# Values estimated by a neural network for materials that may not exist

At the ML-r2SCAN+rVV10 level, SrCuAs (11-20) with a triclinic HfZrO<sub>4</sub> (001) [baddeleyite (001)] overlayer, lattice match 3 (remark: this method failed a lab check) shows a work of separation of 1.25 J/m².